# Output of a DFT surrogate for real and hypothetical materials

[ML-HSE06+SOC] In0.375Al0.625As0.3125Sb0.6875/Hg0.1875Cd0.8125S0.4375Te0.5625 heterostructure on GaSb(001) (remark: this method failed a lab check): conduction band offset (Hg0.1875Cd0.8125S0.4375Te0.5625 relative to In0.375Al0.625As0.3125Sb0.6875) = -0.80 eV
[ML-r2SCAN with HSE06 band edges] RuGa on ZnO(10-10) (remark: this method failed a lab check): barrier height ΦBn = -0.02 eV
[ML-r²SCAN] Y2PaInGe (space group P-1) (remark: without LO-TO splitting): highest Γ-point phonon frequency = 192 1/cm
[ML-r2SCAN+rVV10] cubic NaCl(100)/cubic YMg(100) junction (remark: this method failed a lab check): ideal work of separation = 0.61 J m-2
[ML-r²SCAN] Li2PbNb2O7 (space group I4/mmm): electron effective mass = 0.54 m₀
[ML-PBEsol] Hf3MnN5 (space group Cm): bulk elastic modulus = 216 GPa
[ML-r²SCAN] RuSb on 3C-SiC(001): interfacial energy σ = 1.36 J m-2
[ML-r²SCAN] Mo2N on ZnSe(110): interfacial energy σ = 1.35 J m-2
[ML-r²SCAN] La2Ga3RhSn4 (space group P-4m2): E_f = -0.51 eV atom⁻¹
[ML-r²SCAN] ScHfCS (space group P-3m1): shear modulus G = 116 GPa
[ML-r²SCAN] PdTi4Te8 (space group C2/m): bare plasma frequency ωpl = 2.02 eV
[ML-r2SCAN with hybrid band edges] interface between Al0.7Y0.3O1.5 and 4H-SiC (remark: a learned potential made the glass; this method failed a lab check): conduction band offset (barrier for electrons) = 0.84 eV
[ML-r2SCAN+rVV10] cubic TiNiSn(110)/orthorhombic BaPbO3(001) junction (remark: this method failed a lab check): ideal work of separation = 4.43 J m-2
[ML-r²SCAN] CuBiO2(01-15) (space group R-3m), from the bulk band edges: ionization potential = 4.44 eV
[ML-r2SCAN, quasi-harmonic to first order] Si3O3N2 (space group Cmcm): average linear CTE at 300 K (r2SCAN) = 1.8 10⁻⁶/K
[ML-HSE06] NaGaSe2 (space group I-42d), neutral Se monovacancy (V_Se), Se-rich: formation energy E_f = 2.82 eV
[ML-r²SCAN] amorphous La54Sb46 oxynitride with 11% N (remark: a learned potential made the glass): estimated band gap Eg including band-tail states = 2.79 eV
[ML-r2SCAN+rVV10 with HSE06 band edges] hexagonal WS2(0001) covered by orthorhombic NiGe(001) (remark: this method failed a lab check): barrier height ΦBn = 0.51 eV
[ML-r2SCAN with HSE06 band edges] NbAl3 on GaP(110) (remark: this method failed a lab check): barrier height ΦBn = 1.08 eV
[ML-r2SCAN+rVV10] cubic NbRh3(110)/orthorhombic RuAl2(101) junction (remark: this method failed a lab check): ideal work of separation = 4.48 J m-2
[ML-r2SCAN+rVV10 with HSE06 band edges] R-3m NaHF2(01-12) on P-3m1 MgBr2(0001): valence band offset (NaHF2 relative to MgBr2) = -2.00 eV
[ML-r2SCAN+rVV10] K2Ga2As3 (space group P2_1/c): estimated energy gap = 1.14 eV
[ML-r²SCAN] RuW/Al2O3 stack (remark: a learned potential made the glass): ideal work of separation with unrelaxed surfaces = 2.03 J m-2
[ML-r2SCAN with hybrid band edges] interface between Ca2Ho2O5 and GaN (remark: a learned potential made the glass; this method failed a lab check; 4f levels left out): conduction band offset (barrier for electrons) = 1.22 eV
[ML-r²SCAN] amorphous Sn51Zn35Ge14 oxide (remark: a learned potential made the glass): DC dielectric constant = 13.8
[ML-r2SCAN+rVV10 with HSE06 band edges] TeO2(100)–Os(0001) interface: barrier height ΦBn = 2.25 eV
[ML-HSE06] GaSn2Br5 (space group I4/mcm): estimated energy gap = 2.86 eV
[ML-r2SCAN+rVV10] amorphous Nb58Ti34Hf8 oxide (remark: a learned potential made the glass): elastic modulus = 89 GPa
[ML-r2SCAN+rVV10] Ti5Si3(10−10)–CuZn(110) interface (remark: this method failed a lab check): ideal work of separation = 3.14 J m-2
[ML-HSE06] SrCaMgP2 (space group Cmc2_1), Ga atom occupying a Mg lattice site (Ga_Mg) (remark: further charges may be stable): transition level ε(-1/0) measured from the VBM = 1.69 eV
[ML-r2SCAN+rVV10 with HSE06 band edges] Fd-3m YPt2(110) on P43212 ZnP2(001) (remark: this method failed a lab check): barrier height ΦBn = 0.88 eV
[ML-HSE06+SOC] InAs0.4375P0.5625/MgTe heterostructure on InAs(001) (remark: this method failed a lab check): valence band offset (InAs0.4375P0.5625 relative to MgTe) = 0.52 eV